Machine-learning estimates for materials that may not exist (not calculations):

With ML-HSE06, we obtain for Zn₁₂YZrTi₄O₇N₁₁ (space group Pm) a predicted band gap Eg of 3.07 eV.
Calculations on a Cu₂As contact to InAs(100) with ML-r²SCAN yield an areal energy density of the interface of 0.49 J/m^2.
With ML-r²SCAN, we obtain for Ca4Ta2O9 (space group P21/c) a G-modulus of 76 GPa.
With ML-r²SCAN, we obtain for La₂Au₆Al (space group P3̄m1) a formation energy per atom of -0.73 eV per atom.
With ML-r2SCAN+rVV10, we obtain for Na₇InSn₄Ge₄Br₂₄ (space group P2) an effective mass of holes of 0.65 m_0.
Calculations on Ru(0001) on MoO2(010) (tugarinovite structure) with ML-r2SCAN+rVV10 (remark: this method failed a lab check) yield an interface separation energy of 2.28 J/m^2.
With ML-r²SCAN, we obtain for BiAlCl₄ (space group P2₁/c) an effective mass of electrons of 2.57 m_0.
With ML-r²SCAN, we obtain for a Fe₃Pt contact to InGaAs₂(001) an areal energy density of the interface of 1.66 J/m^2.
Calculations on a vacancy on the S sublattice (VS) in ZnAlP₂S₆ (space group Fdd2) (in the growth environment that most promotes this defect) with ML-r2SCAN with HSE06 band edges (remark: further charges may be stable) yield a ΔHf (EF = E_VBM + Eg/2) of 0.98 eV.
Calculations on Hf₅Si₃N (space group P6₃/mcm) with ML-r²SCAN yield a formation energy per atom of -1.09 eV per atom.
Calculations on fluorine in aluminum at 700 K with ML-r²SCAN yield a free energy of grain boundary segregation of -0.74 eV.
With ML-r2SCAN+rVV10 with HSE06 band edges, we obtain for BaMg₂P₂(101̄1) on top of SrTiO₃(100) a ΔEv (BaMg₂P₂ relative to SrTiO₃) of 2.63 eV.
With ML-r2SCAN+U+rVV10, we obtain for a (0001)-oriented surface of MgIBr (space group R3̄m) (from the bulk band edges) an ionization potential of 6.71 eV.
With ML-r2SCAN+rVV10 with HSE06 band edges, we obtain for the 1L-α-In₂Se₃ (tetrahedral In down)/TiC(100) interface (remark: this method failed a lab check) a barrier height ΦBn of 0.55 eV.
Calculations on CoAl₁₅Si₁₆S₄₈ (space group P312) with ML-r²SCAN yield a bulk modulus B0 of 34.8 GPa.
With ML-r²SCAN, we obtain for ScO(OH) (space group Pmn21) an isotopically pure average lattice thermal conductivity at 300 K (r2SCAN, BTE) of 15.4 W m-1 K-1.